Estimates for ideal, clean interfaces

When TaB2(10-11) covered by Pd3S(110) is calculated with estimated r2SCAN+rVV10, the work per unit area to separate the interface into two free surfaces is 2.58 J m-2.